Estimated by a model fitted to DFT

Task: estimate the ML-estimated r2SCAN+rVV10 result for an Im-3m vanadium (100)/Pmn2$_1$ copper zinc silicon sulfide (010) stack (remark: this method failed a lab check: work of separation).
Answer: ideal work of separation (W$_{sep}$) 2.32 J/m^2

Q: What does ML-estimated r2SCAN+rVV10 give for Fm-3m MgO(100) on P212121 KAs(001)?
A: The ideal work of separation (W$_{sep}$) is 0.3 J/m^2.

Task: estimate the ML-estimated r2SCAN+rVV10 result for a Pm-3m HfRu (100)/P6$_3$/mmc lithium arsenide (0001) stack (remark: this method failed a lab check: work of separation).
Answer: ideal work of separation (W$_{sep}$) 1.97 J/m^2

Task: estimate the ML-estimated r2SCAN+rVV10 result for B-terminated aluminum diboride (0001) (aluminium diboride structure) with a lanthanum (111) overlayer (remark: this method has passed no lab check, and failed one on pairs that react).
Answer: separation work 3.74 J/m^2

Task: estimate the ML-estimated r2SCAN+rVV10 result for a Cmcm vanadium monoboride (010)/Fm-3m yttrium antimonide (100) stack.
Answer: ideal work of separation (W$_{sep}$) 3.11 J/m^2

Task: estimate the ML-estimated r2SCAN+rVV10 result for R-3m RbErO2(0001) on Pnma SnS(100).
Answer: ideal work of separation (W$_{sep}$) 0.22 J/m^2

Q: What does ML-estimated r2SCAN+rVV10 give for a P4/mmm TiAlN$_2$ (001) [rock salt (100)]/P-3m1 CaCd$_2$P$_2$ (0001) stack (remark: this method failed a lab check: work of separation)?
A: The ideal work of separation (W$_{sep}$) is 1 J/m^2.

Task: estimate the ML-estimated r2SCAN+rVV10 result for Im-3m Cr(100) on R-3m Bi4Se3(0001).
Answer: ideal work of separation (W$_{sep}$) 2.32 J/m^2